amorphous aluminum silicon yttrium oxynitride (Al0.62Si0.27Y0.11O1.189N0.297) by ML-hybrid DFT (HSE06) (remark: a learned potential made the glass) → predicted band gap including tail states 4.46 eV